Approximate values from a learned model:

ML-DFT (r2SCAN) run on Nb2 O6 Sr1 Ta2 [P4/mmm], (101) slab finished: work function Φ = 3.19 eV
ML-DFT (r2SCAN) run on Zr2Sc7Ag3 [P-6m2] finished: formation energy from the elements = -0.08 eV atom⁻¹
ML-HSE06 + SOC run on Si₀.₇₅Ge₀.₂₁₈₇₅Sn₀.₀₃₁₂₅/SiSn (Sn content 6.25%) interface (substrate: Ge(001)) (remark: this method failed a lab check) finished: valence band offset (first layer relative to the second layer) = 0.06 eV
ML-DD-r2SCANH with spin-orbit coupling run on Ca3 Li1 Mg3 S7 Te1 Y1 [Cm] finished: predicted energy band gap = 3.09 eV